Estimates, from a fitted model

Columns: ML-estimated highest zone-centre phonon frequency [cm⁻¹]; ML-estimated thermal conductivity [W/m·K]; ML-estimated volume per atom [Å³/atom]; ML-estimated Debye temperature θ_D [K]
tribasic sodium phosphate = 1090, 2.47, 12.4, 480
Ti5Pb3C = 591, 2.53, 17.8, 280
Cd1 Rb4 Sb2 = 217, 0.88, 47, 120
Sm3Ag2Cl3O4 = 515, 2.01, 18.6, 250
Br1 N1 = 989, 2.03, 28, 120
NaYTl2Cl6 = 264, 0.51, 29, 160
O1 Ru1 Sb6 = 367, 1.54, 24, 230
P63/mmc Na0.564Li0.036CoO2 = 719, 6.3, 10.6, 380
Cl1 Ge6 H3 P2 S5 = 1519, 1.78, 21, 230
Al2 Hg1 O10 Sc2 Y2 = 802, 2.41, 11.9, 490
TbInSi4 = 390, 20.6, 19.2, 320
C4 Cl1 O4 Ru1 = 2053, 4.13, 18.3, 210
Cu1 Ga1 = 250, 69, 14.1, 340
Al9 Cs4 Se9 = 439, 2.33, 30, 190
GaIN3C3H4 = 3611, 1.67, 15.1, 200
Ga1 Ge1 N1 Sr2 = 583, 1.86, 23, 300
Bi1 S3 Tl3 = 290, 0.402, 27, 120
Mn3 N6 O8 Si7 = 1086, 7.9, 11.6, 660
Pm-3m RbBr0.99Al0.01 = 94.2, 1.88, 40, 140
C2/m K2C0.94In0.06N2 = 1978, 2.25, 18.4, 300
O9 Sc4 Tl2 = 670, 4.84, 12.6, 440
Nd2MgSnO6 = 674, 3.63, 12.6, 470
Ag2 Ge1 Mn1 S4 = 395, 0.64, 22, 230
Fe5TeP9O31 = 1249, 4.07, 12.4, 500